Surrogate-model predictions

According to ML-predicted HSE06, In on C's site next to Pt on Si's site in 4H-SiC has a pair binding energy (In_C(+1) + Pt_Si(0) → In_C–Pt_Si(+1)) of 1.79 eV.
According to ML-estimated HSE06, Cl on O's site next to Sb on Be's site in wurtzite BeO (remark: shallow levels aren't counted) has a (-1/-2) level measured from the valence band maximum of 7.83 eV.
According to ML-HSE06, the Hf_Ga-Re_Ga complex in zinc-blende GaAs has a binding energy with pair and constituents neutral of 0.54 eV.
At the estimated HSE06 level, the Be_Ga-K_i pair in wurtzite GaN shows a binding energy (positive if they attract) (between neutral defects) of 3.69 eV.
According to ML-predicted HSE06, Ga on the P sublattice directly beside the Li-on-Ga substitution in zinc-blende GaP (space group F-43m) (remark: shallow levels aren't counted) has a transition level above valence band (-2/-3) of 2.01 eV.
At the estimated HSE06 level, substitutional P on the Si sublattice paired with a H atom at an interstitial site in α-quartz SiO2 shows a neutral complex dissociation energy of 4.17 eV.
At the ML-estimated r2SCAN level, interstitial Zr in the +2 charge state in rhombohedral LaAlO3 shows a rate-limiting migration barrier of 1.84 eV.
According to ML-predicted r2SCAN, migration of interstitial Ta in La2O3 (space group P-3m1) (hexagonal, charge +1) has a migration barrier of 1.6 eV.
At the estimated HSE06 level, the nearest-neighbour configuration of Y substituting for In and one Cu atom in an interstitial position in bixbyite In2O3 (space group Ia-3) shows a binding energy (positive if they attract) (between neutral defects) of 0.15 eV.
According to ML-HSE06, Mn on Hf's site next to interstitial Ni in monoclinic HfO2 (space group P21/c) has a complex binding energy, Mn_Hf(-1) + Ni_i(+1) → Mn_Hf–Ni_i(0) of 1.38 eV.
According to ML-estimated r2SCAN, Mn interstitial in the +2 charge state in diamond has a migration barrier of 2.04 eV.
According to surrogate HSE06, a Hf_Al substitution next to substitutional Y on the Al sublattice in α-Al2O3 has a binding energy (Fermi level at the conduction band's bottom) of 0.9 eV.
At the ML-r2SCAN level, Ar(i) in charge state 0 in ZrO2 (tetragonal) shows an activation energy for migration of 1.23 eV.
At the ML-predicted r2SCAN level, W-site Se with an adjacent W vacancy in W (bcc) shows a hopping barrier for long-range diffusion of 2.14 eV.
According to estimated HSE06, the 0 state of As on interstitial sites in ZnSe (zinc-blende) has a migration barrier of 0.57 eV.
At the estimated HSE06 level, Hf on Mg's site next to N on O's site in rock-salt MgO shows a charge-conserving binding energy for Hf_Mg(0) + N_O(-1) → Hf_Mg–N_O(-1) of 0.51 eV.
At the estimated HSE06 level, a complex of a B atom occupying a Si site and interstitial Cu in HfSiO4 (space group I41/amd) (remark: shallow levels aren't counted) shows a +2/+1 level relative to the VBM of 0.89 eV.
At the estimated HSE06 level, Se on O's site next to interstitial Cr in quartz-type GeO2 (remark: shallow levels aren't counted) shows a +2/+1 ionization level above the VBM of 2.99 eV.
According to surrogate HSE06, the nearest-neighbour configuration of the Nb_Si substitutional defect and Ti occupying one Si site in β-Si3N4 (space group P63/m) (remark: shallow levels aren't counted) has a 0/-1 level relative to the VBM of 3.56 eV.
According to surrogate HSE06, La at a Hf site beside substitutional Ca on the Zr sublattice in Hf0.5Zr0.5O2 in hafnia's polar orthorhombic form, with Hf and Zr in alternate (001) planes has a binding energy (positive if they attract) (Fermi level at the conduction band's bottom) of -0.21 eV.
According to ML-estimated r2SCAN, Mo interstitial [+4] in wurtzite AlN has an energy barrier for diffusion (excluding formation) of 2.25 eV.
According to ML-HSE06, Mg on the Sn site beside C on the O site in α-SnO (space group P4/nmm) has a pair binding energy at total charge +4 of 2.15 eV.
At the ML-estimated r2SCAN level, migration of interstitial Co in Si (space group Fd-3m) (diamond-cubic, charge -1) shows a migration barrier of 0.31 eV.
According to ML-estimated HSE06, a complex of interstitial Li and C occupying one Ga site at nearest-neighbour separation in β-Ga2O3 (space group C2/m) (remark: shallow levels aren't counted) has a +2/0 thermodynamic level (from VBM) of 3.91 eV.
According to ML-DFT-HSE06, a complex of germanium-site boron and germanium-site vanadium in zinc-blende Si0.5Ge0.5 (space group F-43m, #216) (alloy in an ordered configuration) has a pair binding energy (positive = bound) for neutral pair from neutral constituents of 1.28 eV.
According to ML-estimated HSE06, Be on In's site next to Ga on Zn's site in crystalline InGaZnO4, with Ga and Zn ordered in rows has a binding energy (positive if they attract) (Be_In(0) + Ga_Zn(+1) → Be_In–Ga_Zn(+1)) of 0.12 eV.
At the ML-predicted r²SCAN level, interstitial vanadium diffusion in bixbyite Sc2O3 (space group Ia-3) (q=+5) shows a migration barrier of 1.96 eV.
According to surrogate HSE06, Al on B's site next to Cd on B's site in h-BN (space group P63/mmc) (remark: shallow levels aren't counted) has a ε(-1/-3) − E_V of 5.55 eV.
At the surrogate HSE06 level, the nearest-neighbour pair of Mg substituting for Ti and a single C atom replacing O in tetragonal SrTiO3 (space group I4/mcm) shows a binding energy (positive if they attract) (C_O(-1) + Mg_Ti(-2) → C_O–Mg_Ti(-3)) of -0.31 eV.
At the ML-predicted HSE06 level, the F_S-O_i pair in bulk 2H-MoS2 (remark: shallow levels aren't counted) shows a ε(+1/0) referenced to the valence band edge of 0.55 eV.
At the estimated HSE06 level, Bi on the Ge sublattice with interstitial Fe as its nearest neighbour in germanium shows a binding energy (positive if they attract) (Bi_Ge(+1) + Fe_i(0) → Bi_Ge–Fe_i(+1)) of 0.05 eV.
At the ML-estimated HSE06 level, B on the Zn site paired with a Zn vacancy in the -1 charge state in wurtzite ZnO shows a migration energy of 2.09 eV.